At the ML-r2SCAN+rVV10 with HSE06 band edges level, LaCuOSe(102) deposited on cubic Sn(100), coincidence cell 2 shows a valence band offset ΔE_v (positive if lower in Sn) of -0.90 eV.

At the ML-r²SCAN level, a single ruthenium impurity atom in elemental manganese (Im-3m) shows an enthalpy of solution from the pure element of -0.46 eV.

At the ML-r2SCAN+rVV10 with HSE06 band edges level, the Au(111)/single-layer PtS2 contact (remark: this method failed a lab check) shows a φ_Bn of 0.85 eV.

At the ML-r2SCAN+rVV10, averaged at 300 K level, VCdO3F (Pnma) shows an average effective mass of holes of 4.0 m₀.

According to ML-HSE06 with spin–orbit coupling, MgS0.5625Te0.4375/InAs on GaAs(110) (remark: this method failed a lab check) has a valence band offset ΔE_v (positive if lower in InAs) of -1.10 eV.

According to ML-r²SCAN, Zr7TiO16 (P3121) (at 300 K) has a lattice thermal conductivity without isotope scattering of 2.85 W/(m K).

According to ML-r2SCAN with HSE06 band edges, TaRh3/Si(001) (remark: this method failed a lab check) has a φ_Bn of 0.60 eV.

According to ML-r2SCAN+rVV10 with HSE06 band edges, Ag2SiO3(011) deposited on SrS(100) has a valence band offset ΔE_v (positive if lower in SrS) of -0.35 eV.

At the ML-r²SCAN level, a single Ni ↔ Y site swap in Ni8Tm3Y6Ca3 (P2_1/m) (charge: 0) shows an antisite pair formation energy (nearby sites) of 2.59 eV.

According to ML-HSE06 with spin–orbit coupling, the AlAs0.5625Sb0.4375–InP heterointerface, strained to GaAs (001) (remark: this method failed a lab check) has a conduction band offset ΔE_c (positive if lower in AlAs0.5625Sb0.4375) of -0.24 eV.

According to ML-r²SCAN, PuCs2O3 (C2/m) has an effective mass of a hole (m*_h) of 8.0 m₀.

At the ML-r²SCAN level, the (111) surface of OsAsSe (P21/c) shows an IP of 5.07 eV.

At the ML-r²SCAN level, W3V on amorphous ZrO2 (remark: a learned potential made the glass) shows an unrelaxed work of adhesion of 3.32 J/m^2.

At the ML-r2SCAN+rVV10 level, glassy Se70Ga25Al5 (remark: a learned potential made the glass) shows an E of 24.8 GPa.

At the ML-r2SCAN+rVV10 level, Sn2CaP3S9(0 0 1) surface (P-1) shows an IP of 5.99 eV.

According to ML-r²SCAN, Zn3BaO4(0 1 0) surface (Pnma) has a surface energy σ of 0.84 J/m^2.